# Output of a DFT surrogate for known or invented materials (not calculations)

- trigonal Sc3TaGeO9 (P-3m1, No. 164): ML-DFT (r2SCAN) electronic permittivity by r2SCAN 4.83
- monoclinic Rb3Ba2PaS6 (C2/m, No. 12): ML-DFT (r2SCAN) electronic permittivity by r2SCAN 4.05
- orthorhombic K12TlInSe8Cl2 (Pna21, No. 33): ML-hybrid DFT (HSE06) electronic permittivity 3.56
- monoclinic H8C9Se3N2O5 (Cc, No. 9): ML-DFT (r2SCAN) electronic permittivity 3.56